Estimated by a model fitted to DFT

When R-3c NaNO3(10-11) on P63/mmc CuAlO2(11-20) is calculated with estimated r²SCAN+rVV10, the work of separation is 0.5 J/m².